Estimates for ideal, clean interfaces

compound & theory & remark & work of separation [J/m²] \\
\hline
SrNbO$_{3}$(010)/HfSi$_{2}$(010) interface & surrogate r²SCAN+rVV10 & - & 2.59 \\
LiPd(0001)/V$_{2}$C(110) interface & surrogate r²SCAN+rVV10 & - & 3.97 \\
Ta(100)/BaSe$_{3}$(001) interface & surrogate r²SCAN+rVV10 & this method failed a lab check: work of separation & 3.35 \\
P63/mmc Cr2AlC(0001) on P63/mmc NiSb(0001) & surrogate r²SCAN+rVV10 & - & 4.31 \\
VB(001)/YGa$_{2}$(11-20) interface & surrogate r²SCAN+rVV10 & - & 3 \\
NbB$_{2}$(10-11)/Ti$_{2}$InN(0001) interface & surrogate r²SCAN+rVV10 & - & 4.49 \\
Pm-3m BaNbO3(100) on I-4 Ni3P(110) & surrogate r²SCAN+rVV10 & - & 1.95 \\
hexagonal CdS(10-10)/ScVO$_{4}$(100) interface & surrogate r²SCAN+rVV10 & - & 0.35 \\
P21/m PbTi3O7(001) on Pbam Ca2SnO4(010) & surrogate r²SCAN+rVV10 & - & 1.59 \\
YB$_{12}$(111)/CaSnF$_{6}$(01-12) interface & surrogate r²SCAN+rVV10 & this method failed a lab check: work of separation & 0.66 \\
CuS(0001)/cubic ZnS(111)A interface & surrogate r²SCAN+rVV10 & this method failed a lab check: work of separation & 0.98 \\
KTaO$_{3}$(100)/MgI$_{2}$(01-11) interface & surrogate r²SCAN+rVV10 & - & 0.23 \\
TeO$_{2}$(110)/SmSI(0001) interface & surrogate r²SCAN+rVV10 & - & 0.2 \\
ZnGa$_{2}$Te$_{4}$(001)/Na$_{3}$AgO$_{2}$(110) interface & surrogate r²SCAN+rVV10 & - & 1.24 \\
LuRh$_{2}$(110)/Lu$_{2}$WO$_{6}$(001) interface & surrogate r²SCAN+rVV10 & this method failed a lab check: work of separation & 2.57 \\
hexagonal CdSe(10-10)/SrGeO$_{3}$(10-1) interface & surrogate r²SCAN+rVV10 & - & 0.53 \\